Output of a DFT surrogate for materials that may not exist.

formula, space group, case, theory, remark, result
Au(111) on WO3(001) (monoclinic tungsten trioxide structure), -, -, ML-r²SCAN+rVV10, this method failed a lab check, work of interfacial separation per unit area 0.44 J/m^2
amorphous Zr64Ga23Cu13, -, -, ML-r²SCAN, a learned potential made the glass, formation energy per atom (E_form) -0.21 eV per atom
tetragonal MnNi4Ge8 (manganese nickel germanide), I-4m2, (1 1 2) facet, ML-r²SCAN, -, surface energy per unit area 0.93 J/m^2
monoclinic H10Au10C5NOF5, C2/c, -, ML-r²SCAN+rVV10, -, estimated band gap E_g 0.35 eV
tetragonal Li2ZnSnS4 (lithium zinc tin sulfide), I-4, -, ML-r²SCAN, -, ε(0) 7.5
amorphous SiO2/HfO2 stack with an oxide layer whose cations are 75% bismuth and 25% magnesium, -, -, ML-r²SCAN, a learned potential made the glass; this method failed a lab check; the HfO2 is largely crystalline, ΔV_T -0.658 V
orthorhombic Ir-Zn compound IrZn, C222_1, -, ML-r²SCAN, -, B_0 229 GPa
tetragonal BO4Ta, P4_2/n, -, ML-HSE, -, estimated band gap E_g 4.88 eV
(1 0 1)-oriented monoclinic B2O9S2 surface, C2, -, ML-r²SCAN, -, valence band maximum below the vacuum level 9.21 eV
(11-20)-oriented rhombohedral BrInTe surface, R3m, -, ML-r²SCAN+rVV10, -, surface energy per unit area 0.38 J/m^2
monoclinic Ba7Br2H12, Pm, -, ML-r²SCAN, -, effective mass (holes) 2.89 mₑ
monolayer SnSe on Nb(110), -, -, ML-r²SCAN+rVV10 with HSE06 band edges, this method failed a lab check, n-type Schottky barrier 0.73 eV